Estimates, from a fitted model

Assume the ML-estimated total thermal conductivity of V₀.₈W₀.₂B₂ (vanadium tungsten boride) (P6/mmm, No. 191) is 0.81 W/(cm K).

ClRu₀.₂₅As₀.₇₅Se has an ML-estimated bandgap of 1.6 eV.

The ML-estimated hardness associated with K₃Ca₃CeP₂S₁₁ is 1.85 GPa.

The ML-estimated modulus of elasticity shown by Eu(Ge₃Os)₄ is 274 GPa.